# Surrogate-model predictions for possibly hypothetical materials

We ran ML-r2SCAN+rVV10 on CsCa2Cl5 in No. 71 and found that its effective mass (holes) is 3.6 m_0. When CuAsP2O8 in No. 12 is calculated with ML-DFT-r2SCAN, the effective mass (holes) is 13.0 m_0. When Cr2TiO4 in No. 141 is calculated with ML-DFT-r2SCAN, the effective mass (holes) is 4.1 m_0. When Sr3CaHgCl8 in No. 82 is calculated with ML-r2SCAN+rVV10, the effective mass (holes) is 5.1 m_0. When ordered Cd0.5Zn0.5S2C2As2 in No. 82 is calculated with ML-DFT-r2SCAN, the effective mass (holes) is 2.75 m_0. We ran ML-r2SCAN+rVV10 on Ge4TeS3 in Pmn21 and found that its effective mass (holes) is 0.291 m_0. When Sr4TiN4 in No. 2 is calculated with ML-r2SCAN+rVV10, the effective mass (holes) is 2.02 m_0. We ran ML-HSE06 with spin-orbit coupling where it matters, averaged at 300 K, over all directions on CuRhSe2 in No. 166 and found that its ⟨m_h*⟩ (HSE06) is 1.10 m_0. When ZnFe2O(PO4)2 in No. 62 is calculated with ML-r2SCAN+U, the effective mass (holes) is 3.7 m_0. We ran ML-r2SCAN+U on PdFeF4 in No. 53 and found that its effective mass (holes) is 9.2 m_0. When HgMnGa4S8 in P-4 is calculated with ML-DFT-r2SCAN, the effective mass (holes) is 4.4 m_0. When SrMnBr4 in No. 141 is calculated with ML-r2SCAN+U+rVV10, the effective mass (holes) is 3.4 m_0. When Li2HgHfF8 in No. 82 is calculated with ML-DFT-r2SCAN, the effective mass (holes) is 13.6 m_0. When KRb4SbSe9 in No. 156 is calculated with ML-r2SCAN+rVV10, the effective mass (holes) is 3.8 m_0. We ran ML-r2SCAN+U on MnSnF4 in No. 36 and found that its effective mass (holes) is 7.4 m_0. When Al2TlAg2SnF11 in R-3 is calculated with ML-DFT-r2SCAN, the effective mass (holes) is 12.5 m_0. We ran ML-r2SCAN+rVV10 on InGaTe10Ru3Pb2 in No. 33 and found that its effective mass (holes) is 1.11 m_0. When Tl4BaTe7 in No. 127 is calculated with ML-r2SCAN+rVV10, the effective mass (holes) is 0.48 m_0. When SmTiF7 in No. 14 is calculated with ML-DFT-r2SCAN, the effective mass (holes) is 24.9 m_0. When LiLaSiO4 in P21/c is calculated with ML-DFT-r2SCAN, the effective mass (holes) is 3.7 m_0. When Ca5Be5AlCl3F20 in No. 14 is calculated with ML-DFT-r2SCAN, the effective mass (holes) is 15.5 m_0. When LiCrCl4 in No. 62 is calculated with ML-r2SCAN+U+rVV10, the effective mass (holes) is 3.8 m_0. When Zn4Be6Ti3Si7N20 in No. 6 (carriers: holes) is calculated with ML-HSE06 with spin-orbit coupling where it matters, averaged at 300 K, the ⟨m_h*⟩ (HSE06) is 1.10 m_0. When Co3(AsO3)3·H2O in P-1 is calculated with ML-r2SCAN+U, the effective mass (holes) is 13.9 m_0. We ran ML-r2SCAN+rVV10 on AgZn3ScSe5 in No. 31 and found that its effective mass (holes) is 1.16 m_0. We ran ML-r2SCAN+rVV10 on KNbF3Cl3 in No. 160 and found that its effective mass (holes) is 4.4 m_0. We ran ML-r2SCAN+rVV10 on Ca2CdAs2 in No. 8 and found that its effective mass (holes) is 0.43 m_0. When Zn2MnTe3 in No. 9 is calculated with ML-r2SCAN+rVV10, the effective mass (holes) is 0.87 m_0. We ran ML-HSE06 + SOC on Mg2Sc2Te5 in No. 2 and found that its effective mass (holes) is 0.37 m_0. We ran ML-r2SCAN+U on TiVF6 in No. 148 and found that its effective mass (holes) is 6.8 m_0. When C7H14IrPO2S2 in No. 4 is calculated with ML-r2SCAN+rVV10, the effective mass (holes) is 8.5 m_0. When C6H6AgN3O4 in No. 14 is calculated with ML-r2SCAN+rVV10, the effective mass (holes) is 8.4 m_0.